Estimates only: a machine-learned model predicted what each named method would give, and no value below is a calculation or measurement. Some random noise has been added.

Note that the estimated r2SCAN+rVV10 work of adhesion (energy per area to part the interface into relaxed surfaces, leaving the impurity where the energy is lower) for the interface between Al(111) and C49-structured TiSi2(010) containing 5.6 atoms/nm² of O (remark: this method has passed no lab check, and failed one on pairs that react) is about 1.41 J/m^2.
In estimated DFT-r2SCAN, the segregation energy (best interface site versus semiconductor bulk, negative values favour pile-up) associated with B on the Si sublattice in the interfacial region of a-Y2O3/Si(001) (remark: an idealized interface; a learned potential made the glass) is -0.9 eV.
The predicted binding energy (positive if they attract) (between neutral defects) for a complex of Ga at the Si position and a Zn interstitial defect in 4H-SiC, using estimated DFT-HSE06, is 4.0 eV.
Estimated DFT-HSE06 binding energy (positive if they attract) (between neutral defects) for the Li_Ge-N_Ge complex in zinc-blende SiGe (an ordered alloy): 1.78 eV.
If you need the complex binding energy for neutral pair from neutral constituents (isolated defects minus complex) for In on Ge's site next to Ti on Ge's site in diamond-cubic Ge (Fd-3m), estimated DFT-HSE06 gives -0.29 eV.
With estimated DFT-HSE06, the interstitial trapping energy for the Pd_i defect held at the C3V complex in α-germanium (remark: all defects neutral) is 3.0 eV.
